Estimates, from a fitted model

Table. ML-estimated optical refractive index.
I2O3 | 2.3
Ba3Ca4C7O21 | 1.6
LaSbO4 | 1.9
EuNO4 | 1.9
MgNa2S2O14H12 | 1.5
CsC2O3Cl4H9S | 1.6
KCs3GeCl6 (R-3c) | 1.7
Tl3Ga0.6Sb0.4S3 | 3.0
TiNa3Cl6 | 1.6
CdCa3GeO6 | 1.8
Ba0.1Sr0.9N2O6 | 1.6
Li2SrO2 (P-3m1, #164) | 1.8
MoBaCa2O6 | 2.1
ScLiB2O5 | 1.7
Sr3P2 | 2.9
Zn6Cl2O5 | 1.8